Machine-learning estimates, not calculations

| compound | functional | remark | result |
|---|---|---|---|
| P-3m1 NiTe2(0001) on Fm-3m LiBr(110) | ML-r²SCAN+rVV10 | this method failed a lab check: work of separation | work of separation (WoS) 0.21 J/m^2 |
| Hf5Si3(10-10) [P63/mcm] grown on Ir2Si(010) [Pnma] | ML-r²SCAN+rVV10 | - | work of separation (WoS) 5.28 J/m^2 |
| HfB2(10-11) [P6/mmm] grown on IrO2(100) [P42/mnm] | ML-r²SCAN+rVV10 | - | work of separation (WoS) 4.3 J/m^2 |
| interface between La(001) and LiGaO2(100) | ML-r²SCAN+rVV10 | this method failed a lab check: a work of adhesion's change between two substrates | interfacial cleavage energy 2.48 J/m^2 |